# ML estimates for known or invented materials (not simulated directly)

ML-r²SCAN+rVV10 with HSE06 band edges run on R-3m CdCl2(0001) on P42/mnm SnO2(101), fit 2 finished: valence offset (film less substrate) = -0.51 eV
ML-r²SCAN+U run on cubic C3H3MnNaO6 (P213, No. 198) finished: predicted band gap = 4.10 eV
an ML model of the study of adsorption in HSE06+D4 (starting from r²SCAN's structures) run on NiB2 (Pnma), (100) surface finished: adsorption energy of O by HSE06+D4 = -0.58 eV
ML-r²SCAN run on orthorhombic URb2Cs3O6(110) surface (Amm2, No. 38) finished: adsorption energy of CO by r2SCAN = -1.02 eV
ML-RPBE run on Mg2Ir5ZnB2 (P4/mbm), (110) surface finished: adsorption energy of CO by RPBE = -2.08 eV
ML-r²SCAN+rVV10 run on orthorhombic TiGe2 (111)/monoclinic Bi2In4S9 (100) interface (remark: this method failed a lab check) finished: work of separation = 0.49 J/m²
ML-GGA-PBEsol run on orthorhombic NbSi(112) surface (Cmcm, No. 63) finished: work function = 4.40 eV
ML-r²SCAN run on CoSi2 on Cd2SeTe(001) finished: interface energy = 1.58 J/m²
ML-HSE06 run on tetragonal Be2Na4K2O5 (P42/mnm, No. 136), missing O atom (remark: further charges may be stable) finished: transition level above valence band (+1/0) = 3.20 eV
ML-r²SCAN+rVV10 run on orthorhombic Ca3Li2Cl8 (Cmce, No. 64) finished: electron effective mass = 0.94 m_e
ML-r²SCAN run on hexagonal Ru3Tc (P-6m2, No. 187) finished: plasma frequency = 7.24 eV
ML-r²SCAN with HSE06 band edges run on TiGa3/N-terminated diamond (100) Schottky contact (remark: this method failed a lab check) finished: electron barrier = 3.20 eV
ML-r²SCAN+rVV10 run on In5Bi3 (I4/mcm), (111) surface finished: work function = 4.12 eV
ML-DD-r²SCANH with spin-orbit coupling run on TiVO4(NO3) (P3m1) finished: predicted band gap = 4.15 eV
ML-r²SCAN+rVV10 run on Ni(111) on Al-ended Ta2AlC(0001) (211 MAX structure) (remark: this method failed a lab check) finished: work of separation = 4.52 J/m²
ML-HSE06 + SOC run on AlAs0.5625P0.4375/Al0.6875Ga0.3125Sb on In0.125Al0.875As(110) (remark: this method failed a lab check) finished: hole barrier from the first layer into the second = -1.48 eV